| crystal | method | remark | Ec − EF at the interface [eV] |
|---|---|---|---|
| film of tetragonal PdHg (111) on hexagonal Sc₂O₂S (0001) | ML-r2SCAN+rVV10 with HSE06 band edges | this method failed a lab check | 1.22 |
| film of cubic RuAl (111) on rhombohedral MoS₂ (0001) | ML-r2SCAN+rVV10 with HSE06 band edges | this method failed a lab check | 0.58 |
| film of monoclinic Pd₅B₂ (100) on chalcopyrite AgAlTe₂ (110) | ML-r2SCAN+rVV10 with HSE06 band edges | this method failed a lab check | 1.23 |
| film of cubic SrTl (110) on monoclinic AsS₂ (100) | ML-r2SCAN+rVV10 with HSE06 band edges | this method failed a lab check | 0.63 |
| film of δ-Ni₂Si (100) on rhombohedral Al₆Ge₅ (10-11) | ML-r2SCAN+rVV10 with HSE06 band edges | this method failed a lab check | 0.61 |
| film of hexagonal Ti₂AlC (0001) on hexagonal AlN (10-10) | ML-r2SCAN+rVV10 with HSE06 band edges | this method failed a lab check | 2.38 |
| film of hexagonal WN (0001) on trigonal SiO₂ (10-10) | ML-r2SCAN+rVV10 with HSE06 band edges | this method failed a lab check | 3.25 |
| film of orthorhombic YSi (010) on hexagonal Al₅C₃N (0001) | ML-r2SCAN+rVV10 with HSE06 band edges | this method failed a lab check | 0.27 |